ML estimates for known or invented materials (not simulated directly):

At the ML-HSE06 level, the (103) Zn2SiTe4 surface (I-4) (from the bulk band edges) shows an IP of 5.73 eV.

At the ML-HSE06 level, the (111) surface of Sr2BeZrS5 (Cmc21) (from the bulk band edges) shows an IP of 6.15 eV.

At the ML-r2SCAN level, the (114) RbBa2TaO5 surface (Immm) (from the bulk band edges) shows an IP of 3.94 eV.

At the ML-r2SCAN+U level, the (110) CuHBS3O12 surface (P-1) (from the bulk band edges) shows an IP of 8.82 eV.

At the ML-HSE06 level, the (101) surface of NaCdCl3 (Pnma) (from the bulk band edges) shows an IP of 8.31 eV.

According to ML-r2SCAN, the (110) strontium chromate surface (Pnma) (from the bulk band edges) has an IP of 7.95 eV.

According to ML-HSE06, the (011) face of potassium cuprate(III) (Cmcm) (from the bulk band edges) has an IP of 5.84 eV.

At the ML-HSE06 level, the (110) silicon disulfide surface (I-42d) (from the bulk band edges) shows an IP of 8.13 eV.